Surrogate-model predictions

Task: estimate the ML-r²SCAN+rVV10 result for Fm-3m MgO(100) on I-42m Cu2ZnGeS4(001).
Answer: ideal work of separation 0.51 J m⁻²

Q: What does ML-r²SCAN+rVV10 give for rhombohedral AgInO2(11-20) with a CrB-type TaB(010) overlayer (remark: this method failed a lab check: work of separation)?
A: The ideal work of separation is 3.6 J m⁻².

Q: What does ML-r²SCAN+rVV10 give for P63/mmc MoS2(0001) on Pcca BiGaO3(010)?
A: The ideal work of separation is 0.25 J m⁻².

Task: estimate the ML-r²SCAN+rVV10 result for cubic BaTe(100) with an α2-Ti3Al(0001) overlayer (remark: this method failed a lab check: work of separation).
Answer: ideal work of separation 1.27 J m⁻²

Q: What does ML-r²SCAN+rVV10 give for antiperovskite Sr3BiN(100) with a hexagonal AlB2(0001) overlayer (remark: this method failed a lab check: work of separation)?
A: The ideal work of separation is 1.45 J m⁻².

Task: estimate the ML-r²SCAN+rVV10 result for cubic SrS(100) with a cubic Sc2O3(100) overlayer.
Answer: ideal work of separation 0.82 J m⁻²

Task: estimate the ML-r²SCAN+rVV10 result for Fd-3m LaMg2(111) on I4/mcm Hf2Si(101).
Answer: ideal work of separation 2.29 J m⁻²

Task: estimate the ML-r²SCAN+rVV10 result for hexagonal WC(10-10) with a cubic Co2MnSi(110) overlayer.
Answer: ideal work of separation 4.34 J m⁻²